# Predictions of a model fitted to DFT

1. MnP2F7 (C2/c): ML-r2SCAN+U log moment slope with log volume 0.0
2. B2 Er3 Ni13 (P6/mmm, #191): ML-r²SCAN (remark: 4f moments left out) log moment slope with log volume 2.3
3. Fe1 Nb2 O12 P3 (P$\bar{1}$, #2): ML-r2SCAN+U log moment slope with log volume 0.1
4. Ca1 Mn1 O6 Sr1 Ti1 (Pma2, #28): ML-r2SCAN+U log moment slope with log volume 0.5